Within ML-r2SCAN, Au$_2$CaI$_8$ (I422, no. 97) is found to have a max. thickness-mode k² of 0.02 %.

AsGaTeZn (Pmn2$_1$, no. 31) was studied in ML-r2SCAN+rVV10, where its hole DOS mass m$_{dh}$ equals 0.70 m_e.

Within ML-r2SCAN, Sc8In (I4/mmm) is found to have an imaginary part of the dielectric constant due to interband transitions at 1.5 eV of 21.3.

AuPd$_2$Zn$_4$ (I4/mmm, no. 139) was studied in ML-r2SCAN, where its E$_{form}$ (SOC) equals -0.34 eV/atom.

Within ML-HSE06, NiGeS (Pca21) is found to have a mass per unit volume of 6.18 g/cc.

Within ML-r2SCAN, Ca$_2$Ge$_3$NbNi$_4$ (P-4m2, no. 115) is found to have an imaginary part of the dielectric constant due to interband transitions at 1.5 eV of 21.8.

Within ML-r2SCAN, AlCrFe$_4$P$_8$Zr (P2/m, no. 10) is found to have a real dielectric function ε$_1$(633 nm) of 12.8.

Within ML-r2SCAN, Cu$_3$Ga$_2$Rh$_3$ (Immm, no. 71) is found to have an imaginary part of the dielectric constant due to interband transitions at 5 eV of 6.93.

Within ML-r2SCAN, MnPt5 (Cm) is found to have a plasma frequency along the direction where it is lowest of 3.22 eV.

Within ML-r2SCAN, NiBi6O12 (R-3) is found to have a magnetization M of 0.026 μB per atom.

Within ML-r2SCAN, Ni$_2$O$_6$PaSn (R-3, no. 148) is found to have a predicted energy gap including spin-orbit interaction of 0.32 eV.

EuH$_6$NaRh (F-43m, no. 216) was studied in ML-r2SCAN, where its reflectance (λ = 550 nm) equals 11.2 %.